Estimates for ideal, clean interfaces

{"formula": "Zr(0001) on PdSi(111) (MnP structure)", "xc": "ML-predicted r²SCAN+rVV10", "remark": "this method has passed no lab check, and failed one on pairs that react", "reversible work per unit area to separate the interface into two free surfaces [J/m²]": 3.9}
{"formula": "film of orthorhombic Pd2B(101) on tetragonal ZrO2(100)", "xc": "ML-predicted r²SCAN+rVV10", "remark": "this method failed a lab check: work of separation", "work per unit area to separate the interface into two free surfaces [J/m²]": 1.1}
{"formula": "film of fcc Ag(110) on orthorhombic InS(100)", "xc": "ML-predicted r²SCAN+rVV10", "remark": "this method failed a lab check: work of separation", "work per unit area to separate the interface into two free surfaces [J/m²]": 0.6}
{"formula": "film of hexagonal Pt2Ge(10-10) on scheelite-type CaZnF4(112)", "xc": "ML-predicted r²SCAN+rVV10", "remark": "this method failed a lab check: work of separation", "work per unit area to separate the interface into two free surfaces [J/m²]": 0.7}